## triclinic NiSi$_{2}$O$_{5}$ (space group No. 2), (110) face
ML-r2SCAN+rVV10 results
ionization potential (IP): 6.98 eV

## tetragonal Zn$_{12}$Cd$_{2}$HgTe$_{3}$Se$_{12}$ (space group No. 82), (110) face
ML-r2SCAN+rVV10 results
ionization potential (IP): 5.81 eV

## monoclinic RbNaZnS$_{2}$ (space group No. 15), (10-1) face
ML-r2SCAN+rVV10 results
ionization potential (IP): 4.14 eV

## triclinic Ce$_{8}$Sc$_{7}$NdO$_{24}$ (space group No. 2), (021) face
ML-r2SCAN results
remark: 4f levels left out
ionization potential (IP): 2.66 eV

## tetragonal Al$_{3}$In$_{17}$Sb$_{5}$As$_{15}$ (space group No. 121), (102) face
ML-r2SCAN results
ionization potential (IP): 5.03 eV

## trigonal ScInTeO$_{6}$ (space group No. 149), (2-1-12) face
ML-r2SCAN results
ionization potential (IP): 7.06 eV

## orthorhombic cadmium orthostannate (space group No. 62), (210) face
ML-r2SCAN results
ionization potential (IP): 6.55 eV

## triclinic CaTl$_{3}$V$_{3}$Mo$_{3}$Se$_{18}$O (space group No. 2), (001) face
ML-PBEsol results
ionization potential (IP): 5.37 eV

## tetragonal BaPtF$_{4}$ (space group No. 140), (001) face
ML-r2SCAN results
ionization potential (IP): 6.15 eV

## NaLuO2 (space group R-3m), (10-14) surface
ML-r2SCAN results
ionization potential (IP): 4.55 eV

## tetragonal Er$_{2}$Mg$_{2}$GeO$_{7}$ (space group No. 113), (101) face
ML-r2SCAN results
remark: 4f levels left out
ionization potential (IP): 5.91 eV

## rhombohedral HgMg$_{4}$O$_{5}$ (space group No. 160), (11-20) face
ML-r2SCAN+rVV10 results
ionization potential (IP): 5.23 eV